Task: estimate the ML-r²SCAN+rVV10 result for the (1-10) surface of C6H20CuN4O6 (space group P-1).
Answer: surface energy σ 0.2 J/m^2

Q: What does ML-r²SCAN+rVV10 give for a rhombohedral PdCoO₂(0001)/cubic FeRh(110) stack (remark: this method failed a lab check)?
A: The separation work is 5.0 J/m^2.

Task: estimate the ML-GW (G0W0 from r²SCAN) result for Hf₂TiCo₄Sb₄ (space group I-42m, No. 121).
Answer: predicted energy band gap 1.0 eV

Task: estimate the ML-r²SCAN result for amorphous SiO2/HfO2 with an oxide layer of 75% Sn and 25% Eu (remark: a learned potential made the glass; this method failed a lab check; the HfO2 is largely crystalline).
Answer: threshold voltage shift ΔVth -0.12 V

Q: What does ML-r²SCAN with hybrid band edges give for ML MoTe₂ covered by amorphous Hf₂Nd₂O₇ (remark: a learned potential made the glass; this method failed a lab check; 4f levels left out)?
A: The conduction-edge offset (Hf₂Nd₂O₇ minus MoTe₂) is 2.7 eV.

Q: What does ML-r²SCAN give for Y₅Mg₃Fe₃Ag₁₀B₂ (space group I4/mmm, No. 139)?
A: The formation energy per atom is -0.2 eV/atom.

Task: estimate the ML model of a learned potential result for amorphous Ga71Sr29 oxynitride with 9% N.
Answer: mass per unit volume 4.3 g/cc

Q: What does ML-r²SCAN+rVV10 give for Au(001) on B-ended VB2(0001) (aluminium diboride structure) (remark: this method failed a lab check)?
A: The ideal work of separation (W_sep) is 2.5 J/m^2.

Q: What does ML-HSE06 give for a (100)-oriented Cs₂InAsTe surface (space group Ima2, No. 46) (from the bulk band edges)?
A: The VBM depth below vacuum is 3.4 eV.

Q: What does ML-r²SCAN+rVV10 give for Cs₃Ag₃Sb₂ (space group R-3m, No. 166) (300 K)?
A: The κL (isotopically pure) is 0.5 W/m·K.

Task: estimate the ML-RPBE result for the (10-12) surface of Al2InSn (space group P63/mmc).
Answer: RPBE Ead(OH) -0.9 eV

Q: What does ML-HSE06 + SOC give for the interface of In₀.₂₅Ga₀.₇₅Sb with Al₀.₂₅Ga₀.₇₅Sb (substrate: Al₀.₈₁₂₅Ga₀.₁₈₇₅Sb(001)) (remark: this method failed a lab check)?
A: The conduction band step from In₀.₂₅Ga₀.₇₅Sb to Al₀.₂₅Ga₀.₇₅Sb is 0.3 eV.

Task: estimate the ML-r²SCAN+rVV10 result for the (010) surface of Ca5GeP2 (space group P21/c).
Answer: surface energy σ 0.9 J/m^2

Task: estimate the ML-r²SCAN+U result for a (10-2)-oriented Sr₂NpPuO₆ surface (space group P2₁/c, No. 14).
Answer: VBM depth below vacuum 3.3 eV

Task: estimate the ML model of a dielectric-dependent hybrid + SOC result for the interface of β-Al₀.₂₅In₀.₂₅Ga₁.₅O₃ with β-Al₁.₅Ga₀.₅O₃ (substrate: β-Ga₂O₃(001)) (remark: this method failed a lab check).
Answer: valence band step from β-Al₁.₅Ga₀.₅O₃ to β-Al₀.₂₅In₀.₂₅Ga₁.₅O₃ 0.3 eV

Q: What does ML-r²SCAN, from the Fermi surface give for Sr2NbO4 (space group I4/mmm)?
A: The mean plasma frequency is 2.9 eV.

Q: What does ML-r²SCAN+rVV10 give for a bilayer of InAgSe₃ (remark: this method failed a lab check)?
A: The interfacial work of separation is 0.36 J/m^2.

Task: estimate the ML-GGA-PBEsol result for TmTa3C4 (space group Cmmm).
Answer: electron-phonon resistivity at 300 K 21 micro-ohm cm

Task: estimate the ML-r²SCAN and r²SCAN+rVV10 result for NaSiO(OH)₃ (space group P6₃, No. 173).
Answer: ε∞ 2.3

Q: What does ML-r²SCAN give for W11Ge10 (space group I4/mmm)?
A: The formation energy per atom is 0.1 eV/atom.

Task: estimate the ML-r²SCAN result for the interface between NiOs and amorphous Al₂O₃, interfacial oxygen 4.5 nm⁻² (remark: a learned potential made the glass; this method failed a lab check).
Answer: Φm,eff 5.3 eV

Q: What does ML-r²SCAN+rVV10 give for a (010)-oriented PbF₂I₃ surface (space group P-1, No. 2)?
A: The VBM depth below vacuum is 6.3 eV.

Task: estimate the ML-r²SCAN+rVV10 result for a hexagonal Ti(0001)/cubic ErSb(100) stack (remark: this method failed a lab check).
Answer: separation work 2.4 J/m^2

Q: What does ML-r²SCAN with HSE06 band edges give for NbCrN on α-Ga2O3(0001) (remark: this method failed a lab check)?
A: The electron injection barrier is 0.5 eV.

Q: What does ML-r²SCAN give for the interface between Ta₃Ni and amorphous HfO₂ (remark: a learned potential made the glass; this method failed a lab check)?
A: The Φm,eff is 3.8 eV.

Q: What does ML-r²SCAN+D3 give for amorphous germanium-antimony-selenium-sulfur (22 at.% Ge, 29 at.% Sb, 16 at.% Se and 33 at.% S) (remark: a learned potential made the glass)?
A: The energy of formation per atom is -0.1 eV/atom.

Task: estimate the ML model of the study of adsorption in HSE06 (starting from r²SCAN's structures) result for the (210) surface of TaCoSi (space group Pnma).
Answer: ΔE_O* (HSE06) -1.3 eV

Q: What does ML-r²SCAN give for TaO2F (space group Imma)?
A: The electronic part of the relative permittivity at the r²SCAN level is 4.0.

Task: estimate the ML-r²SCAN+rVV10 result for a film of CuAu(101) on ThO₂(110) (fluorite type) (remark: this method failed a lab check).
Answer: ideal work of separation (W_sep) 0.9 J/m^2

Q: What does ML-r²SCAN give for Sr2CaAg (space group Pnma)?
A: The plasma frequency is 2.2 eV.

Q: What does ML-r²SCAN give for the (20-3) surface of Ba15SrO4F24 (space group Cm)?
A: The surface energy σ is 0.4 J/m^2.

Q: What does ML-HSE06 + SOC give for the interface of In₀.₃₁₂₅Ga₀.₆₈₇₅As₀.₅₆₂₅Sb₀.₄₃₇₅ with ZnSe (substrate: Al₀.₇₅Ga₀.₂₅Sb(001)) (remark: this method failed a lab check)?
A: The valence band step from ZnSe to In₀.₃₁₂₅Ga₀.₆₈₇₅As₀.₅₆₂₅Sb₀.₄₃₇₅ is 0.9 eV.